# ML estimates for real and hypothetical materials

Crystal  Symmetry  Case  Method  Remark  Result
ThFeCo24H5Ir  Cmmm, orthorhombic  -  ML-r2SCAN  -  saturation magnetization 1.488 T
Rh-W-Cr compound Rh5WCr6  Cmmm, orthorhombic  -  ML-r2SCAN  -  cohesive energy with SOC 4.65 eV/atom
Hg3AsS4Cl  P63mc  -  ML-r2SCAN  -  maximum longitudinal piezoelectric strain coefficient 10.4 pC/N
Mg3CrP16O36  P63/mcm  -  ML-r²SCAN+U  -  saturation magnetization 0.060 T
FeSb4Ga5  P4/mmm, tetragonal  -  ML-r2SCAN  -  transverse sound velocity 2.01 km/s
trigonal TiSe2(0001) deposited on trigonal PtSe2(0001)  -  -  ML-r²SCAN+rVV10  -  contact potential difference Φ(TiSe2) − Φ(PtSe2) 0.56 eV
Ba-Sr-Ca-Au compound Ba2SrCaAu  P4/mmm, tetragonal  -  ML-r2SCAN  -  mean sound speed 1.66 km/s
BaMo5Pd2  Immm  -  ML-r2SCAN  -  interband ε2 at 1.5 eV 34.5
Sr2Pt3FeAl4  P-4m2  -  ML-r2SCAN  -  best-axis ρλ 17.0 ×10⁻¹⁶ Ω m²
Ca-Au-Al compound Ca2Au3Al6  P-62m, hexagonal  -  ML-r2SCAN  -  reflectivity at the bottom of the spectral dip 48.4 %
NbAlPd2  P4/mmm  -  ML-r2SCAN  -  R at λ = 550 nm 50.3 %
Na-Ni-Ag compound Na6NiAg  Pm-3, cubic  -  ML-r2SCAN  probably metallic, and in good metals electrons carry most of the heat  minimum lattice contribution to the thermal conductivity 0.399 W/(m K)
Cu5SF2  Cm, monoclinic  -  ML-r2SCAN  -  interband ε2 at 1.25 eV 5.83
ZnGa4Sb4Se  R3m  Ga on Zn's site  ML-r²SCAN+rVV10 with HSE06 band edges  further charges may be stable  (+/0) donor level below the conduction band 0.03 eV
ErNi2ScO5  Pbam  -  ML-r²SCAN+U  -  mean sound speed 3.83 km/s
Ba2MgTi2O7  C2/c  -  ML-r2SCAN  -  conduction-band polaron binding energy 310 meV